However they are worded, all statements below give machine-learned estimates of the named method's results, not calculations or measurements. Some random noise has been added.

For ZrO2(210) (polar orthorhombic hafnia structure) coated with Mo(110), with P at 1/3 monolayer coverage at the boundary (remark: this method failed a lab check: a work of adhesion's change between two substrates), ML-estimated r2SCAN+rVV10 gives the relaxed work of separation (impurity left on the energetically preferred surface) as about 0.87 J/m2.
The predicted neutral-pair binding energy (positive when the pair is more stable than its separate neutral parts) for the Br-on-O substitution adjacent to the Sb_O substitutional defect in wurtzite ZnO, using ML-estimated HSE06, is 0.6 eV.
For one Ru atom in an interstitial position where Ru meets Si(111) (remark: an idealized interface), ML-estimated r2SCAN gives the segregation energy (final minus initial energy as the dopant leaves the semiconductor interior for the best interface site) as -2.3 eV.
We consider a layer of In(101) on a substrate of corundum-type Al2O3(0001) with Cl impurities at 3.8e14 cm⁻² sandwiched between them (remark: this method failed a lab check: a work of adhesion's change between two substrates), for which the ML-estimated r2SCAN+rVV10 work of adhesion (energy per area to part the interface into relaxed surfaces, leaving the impurity where the energy is lower) is 1.3 J/m².
For reference, the ML-estimated r2SCAN+rVV10 relaxed film-substrate work of separation for Ru(0001) deposited over S at an areal density of 7.9 nm^-2 on LaAlO3(10-10) (rhombohedral perovskite structure) (remark: this method failed a lab check: a work of adhesion's change between two substrates) is 0.6 J/m2.
Modelling a single W interstitial immediately neighbouring a single Ta atom replacing Ge in germanium with ML-estimated HSE06, one finds that the binding energy (neutral pair relative to its separate neutral parts, positive if bound) is about 1.8 eV.
Going by ML-estimated HSE06, the pair binding strength (energy by which the neutral pair lies below its separate neutral constituents) for the first-neighbour pair formed by an interstitial S atom and Br substituting for Si in SiGe should be 2.4 eV.
In the ML-estimated r2SCAN description of a single P atom replacing Si at the ErAs/Si(001) interface (remark: an idealized interface), the dopant segregation energy (best interface site relative to the semiconductor interior, negative if the interface is preferred) is -0.94 eV.
[ML-estimated r2SCAN] The relaxed separation energy per unit area for a film of W(110) on LaOBr(001) (matlockite structure) with 12.8 Si atoms per square nanometre at the interface (remark: not checked against measurements) is 0.1 J/m².
The ML-estimated r2SCAN best-site segregation energy (interface minus semiconductor interior) for a single S atom replacing Ge at the interface of Ge(001) with an overlayer of NiGa (remark: an idealized interface) is about -1.86 eV.
Method: ML-estimated HSE06; property: pair stabilization energy (energy saved by combining two neutral defects into a neutral complex); structure: the 1NN complex of a single Au interstitial with the Pd_i defect in Si (Fd-3m); value: 1.2 eV.
ML-estimated r2SCAN | interstitial F at the Sc3Si5/Si(001) interface (remark: an idealized interface) | solute segregation energy (energy with the dopant at its preferred interface site less that with it in the semiconductor) | about -2.0 eV
Going by ML-estimated r2SCAN, the interface segregation energy for the S interstitial at the Si(001) face beneath a layer of Au (remark: an idealized interface) should be about -1.5 eV.
For CuPd(110) deposited over 11.7 S atoms per square nanometre on monoclinic tungsten trioxide-type WO3(010) (remark: this method failed a lab check: a work of adhesion's change between two substrates), ML-estimated r2SCAN+rVV10 gives the relaxed adhesion energy (work per area to split the interface, minimized over which surface keeps the impurity) as 0.35 J/m².
Q: What is the ML-estimated HSE06 neutral complex binding energy for one Mn atom adsorbed on the sheet in the first coordination shell of one N atom adsorbed on the sheet in monolayer WS2? A: 3.6 eV.
Within ML-estimated r2SCAN, the segregation energy (final minus initial energy as the dopant leaves the semiconductor interior for the best interface site) for one O atom in an interstitial position at the interface between amorphous B0.9Hf0.1O1.55 and Si(001) (remark: an idealized interface; a learned potential made the glass) comes to about -0.7 eV.
